Estimates for ideal, clean interfaces

According to ML-r²SCAN+rVV10, P63/mmc PtSn(10-11) on P63/m LaBr3(10-10) (remark: this method failed a lab check: work of separation) has a separation work of 0.54 J m⁻². According to ML-r²SCAN+rVV10, tetragonal Hf₂Ge(101)/trigonal CaMg₂As₂(101̄1) (remark: this method failed a lab check: work of separation) has a separation work of 1.44 J m⁻². At the ML-r²SCAN+rVV10 level, Ni(111) on VC(110) (rock salt structure) (remark: this method has passed no lab check, and failed one on pairs that react) shows an ideal work of separation (W_sep) of 4.79 J m⁻². At the ML-r²SCAN+rVV10 level, fcc Th(110)/β-W(110) shows a separation work of 4.04 J m⁻². According to ML-r²SCAN+rVV10, monoclinic ZrO₂(110)/orthorhombic CaBr₂(100) has a separation work of 0.51 J m⁻². According to ML-r²SCAN+rVV10, fcc Pb(100)/tetragonal AgTaF₆(001) (remark: this method failed a lab check: work of separation) has a separation work of 0.69 J m⁻². At the ML-r²SCAN+rVV10 level, CsCl-type YbPd(111)/ilmenite-type CaSnO₃(0001) (remark: this method failed a lab check: work of separation) shows a separation work of 1.49 J m⁻². According to ML-r²SCAN+rVV10, orthorhombic PtGe(001)/cubic HfN(100) has a separation work of 2.11 J m⁻².